formula & space group & case & functional & remark & result \\
\hline
Sc3Mn2Ge4 & C2/m & - & ML-DFT (r2SCAN) & - & formation energy from the elements -0.65 eV per atom \\
CaMnTa2N4 & Cmcm & - & ML-DFT (r2SCAN) & - & estimated Eg 0.00 eV \\
K2OsNbO6 & Fm-3m & - & ML-r2SCAN+rVV10 & - & plasma frequency 2.29 eV \\
SrIn & Cmcm & - & ML-DFT (r2SCAN) & - & bulk resistivity at room temperature 44.1 μΩ cm \\
In2BiS & P4/mmm & - & ML-DFT (PBEsol) & - & bulk resistivity at room temperature 23.8 μΩ cm \\
Bi2SO6(11-2) slab & C2/m & from the bulk band edges & ML-DFT (r2SCAN) & - & E_vac − E_VBM 6.61 eV \\
Ba2InPt7As3 & I-4m2 & V_Ba^0, μ_Ba at the Ba-rich limit & ML-DFT (r2SCAN) & - & formation energy E_f 3.81 eV \\
TlGaGe2O4 & Cmm2 & - & ML-DFT (r2SCAN) & - & estimated Eg 2.40 eV \\
Mo in an hcp Co matrix (T = 750 K) & - & - & ML-DFT (r2SCAN) & - & grain-boundary segregation free energy ΔG_seg -0.25 eV \\
interface of PbTiO3 with KNbO3 on PrScO3(001) & - & - & an ML model of a dielectric-dependent hybrid+SOC & this method failed a lab check & conduction band offset (KNbO3 relative to PbTiO3) -0.39 eV \\
CsGd3MnBi3O13 & P2_1 & - & ML-r2SCAN and HSE06 & - & electronic dielectric constant 4.49 \\
interface between Os (0001) and NaF (001) & - & - & ML-r2SCAN+rVV10 & this method failed a lab check & work of separation (WoS) 0.42 J/m^2 \\